README: all listed values are machine-learned estimates of what the stated method would give and should not be cited as calculations or measurements. Some random noise has been added.

If you need the dopant segregation energy for the Li interstitial where ZrGe2 meets SiGe(110) (remark: an idealized interface), ML-predicted r2SCAN gives -0.4 eV.
The segregation energy per atom (most stable interface position minus a position inside the semiconductor) that ML-predicted r2SCAN assigns to Sr5Ge3 (relaxed from COD 8101451) on Ge(110) with interstitial Ni at the interface (remark: an idealized interface) is about -1.1 eV.
ML-predicted r2SCAN | Sb on a host lattice site at the interface between YCu5 and Si(001) (remark: an idealized interface) | segregation energy (dopant energy at the best interface site minus that inside the semiconductor) | -0.6 eV
Using ML-predicted r2SCAN, we find that the interfacial dopant segregation energy for a substitutional Te atom at the junction of ScGa2 and Si(001) (remark: an idealized interface) is about -1.37 eV.
Here the bulk-to-interface segregation energy for an extra Zn atom between lattice sites placed at the Ir-on-Si(110) interface (remark: an idealized interface) is given by ML-predicted r2SCAN as -2.26 eV.
ML-predicted r2SCAN | one C atom in an interstitial position at the junction of Ni2Si and Ge(110) (remark: an idealized interface) | interfacial segregation energy | -2.58 eV
Going by ML-predicted r2SCAN, the best-site segregation energy (interface minus semiconductor interior) for N on a host lattice site at the interface between ZrMo2 and SiGe(001) (remark: an idealized interface) should be -2.5 eV.
The interfacial dopant segregation energy for one W atom in an interstitial position at the ScRh3/Si(001) interface (remark: an idealized interface), according to ML-predicted r2SCAN, is about -2.7 eV.
For Er3Si5 (AlB2 type with ordered vacancies) on Ge(110) with substitutional Si on the Ge site at the interface (remark: an idealized interface), the segregation energy (energy change on moving the dopant from inside the semiconductor to its most stable interface site) at the ML-predicted r2SCAN level of theory is about 0.1 eV.
Our ML-predicted r2SCAN estimate of the bulk-to-interface segregation energy for the Al_Si substitutional defect at an interface site in the Yb3Ge5/Si(111) stack (remark: an idealized interface) is -1.0 eV.
The ML-predicted r2SCAN value of the best-site segregation energy (interface minus semiconductor interior) for the W/Si(001) interface with Ga on a host lattice site (remark: an idealized interface) is -0.76 eV.
In this work, the bulk-to-interface transfer energy (dopant energy at the best interface site minus that in the semiconductor) for an interstitial Au atom at the junction of Nb3Ge and SiGe(110) (remark: an idealized interface) at the ML-predicted r2SCAN level is about -2.8 eV.
For a system consisting of interstitial Au at the boundary between Si(111) and a film of TiCr2 (remark: an idealized interface), the ML-predicted r2SCAN solute segregation energy (energy with the dopant at its preferred interface site less that with it in the semiconductor) is -2.1 eV.
The predicted segregation energy (best interface site versus semiconductor bulk, negative values favour pile-up) for a single Cl interstitial at the buried interface of TiB2-covered Si(111) (remark: an idealized interface), using ML-predicted r2SCAN, is -1.51 eV.
